AgHBr2 (P6_3/mmc)
functional: ML-r2SCAN+rVV10
remark: without LO-TO splitting
top zone-centre optical mode: 1523 1/cm

Hf3Sn2Ge2O14 (I-42m)
functional: ML-PBE0
remark: without LO-TO splitting
top zone-centre optical mode: 824 1/cm

La6Te3C4F20 (Pmm2)
functional: ML-r²SCAN
remark: without LO-TO splitting
top zone-centre optical mode: 1599 1/cm

ThSnO4 (Pmc2_1)
functional: ML-PBE0
remark: without LO-TO splitting
top zone-centre optical mode: 707 1/cm